monoclinic strontium pyrovanadate [C2/m]
functional: ML-r²SCAN shifted to the HSE06 gap
ideal solar conversion efficiency of a 0.5 micron thick PV cell without phonon-assisted absorption: 0.0 %

triclinic rubidium sodium boride (RbNaB2) [P-1]
functional: ML-r²SCAN shifted to the HSE06 gap
ideal solar conversion efficiency of a 0.5 micron thick PV cell without phonon-assisted absorption: 16.2 %

Y2ScN3 [Immm]
functional: ML-r²SCAN shifted to the HSE06 gap
ideal solar conversion efficiency of a 0.5 micron thick PV cell without phonon-assisted absorption: 18.5 %

Na3UCl7 [Cm]
functional: ML-r²SCAN+rVV10 shifted to the HSE06 gap
ideal solar conversion efficiency of a 0.5 micron thick PV cell without phonon-assisted absorption: 0.5 %